Within ML-r2SCAN+rVV10 with HSE06 band edges, monolayer ZrSe2 on Ir(100) (remark: this method failed a lab check) is found to have an E_c − E_F at the interface of 0.50 eV.